ML-DFT (r2SCAN) gives BaWRe2N6 [Fmm2] an estimated band gap of 0.30 eV.